Surrogate-model predictions

| Compound | Method | Work of separation per unit area [J/m^2] |
|---|---|---|
| trigonal MgBr₂(0001)/trirutile MgSb₂O₆(001) interface | ML-r2SCAN+rVV10 | 0.3 |